# Surrogate-model predictions for known or invented materials (not first-principles results)

Calculations on Rb3NpTiI6Br6 (space group C2/m) with ML-r²SCAN+rVV10 yield an estimated band gap of 0.5 eV. Calculations on Rb<sub>8</sub>Ra<sub>2</sub>Ta<sub>8</sub>As<sub>2</sub>O<sub>31</sub> (space group P-1) (absolute temperature 300 K) with ML-DFT (r2SCAN) yield an isotopically pure lattice thermal conductivity of 1.0 W/(m K). With ML-DFT (r2SCAN), we obtain for a pair of Mg_Ir and Ir_Mg antisite defects in MgSi<sub>6</sub>Ir<sub>14</sub> (space group Imma) (charge: 0) an energy to exchange two nearby atoms of 1.3 eV. With ML-r²SCAN+rVV10, we obtain for a neutral vacancy on the Te sublattice (VTe) in MgCd<sub>2</sub>HgTe<sub>4</sub> (space group I-4) (Te-rich regime) a defect formation energy of 2.3 eV.